Surrogate-model predictions

compound & method & W_sep [J m⁻²] \\
\hline
cubic Nb3Au(111) on a cubic Ag(111) substrate & ML-estimated r²SCAN+rVV10 & 2.62 \\